Estimates, from a fitted model

For each compound: ML-estimated band-gap energy [electron volts]; ML-estimated thermal conductivity k [W/(m K)]
In2Bi(NbO4)3 = 3.3 1.78
Cr3Ga3In2S12 = 1.9 1.66
Ge0.9C0.1O = 2.9 2.41
Ca0.7Cu0.3ZnSi2O6 = 3.9 3.19
LuTmO3 = 5.9 3.63
P213 ZrW1.86Cr0.14O8 = 3.8 3.78
SrAl2S4 = 5.0 2.29
Sr9LaAsIr6O25 = 0.8 1.84
KV3(SiO6)2 = 2.6 2.88
Mn4.75Ga0.25O8 = 1.6 3.93
SrReH9 = 3.7 2.23
CsTi0.43Te1.57O6 = 2.9 1.64
Zn2Cu0.04Ag0.96AlS4 = 3.2 1.73
KAg2Sb0.9Bi0.1S3 = 2.0 0.329
Cu0.65Ga0.123Al0.492Ge0.375S2 = 2.4 1.65
Ba0.6Sr1.4V2O7 = 3.0 1.66
K2LiBAs2 = 1.9 1.76
Sn0.99Te0.01O2 = 3.8 74
Rb3InSe3 = 2.6 0.71
Rb5ReN4 = 2.0 1.44
La2.94Sm0.06CuGeSe7 = 1.9 0.78
CeSH = 1.6 3.03
AgAlTe1.9S0.1 = 2.2 0.83
NaGaS2 = 3.6 3.50
CaNiO2 = 2.7 9.9
Mg3.25Sr0.75Nb2O9 = 4.2 2.59
SrPH10S1.5W1.5O5 = 3.2 1.47
Cu2ZnSn0.63Si0.37Se4 = 1.3 2.24
SrHgGeS4 = 3.0 0.76
I213 K1.9H0.1Sn2O3 = 2.3 1.56
Li2CeN1.95Sb0.05 = 2.1 6.9
C2 Rb5Cs6(BS2)11 = 3.6 1.17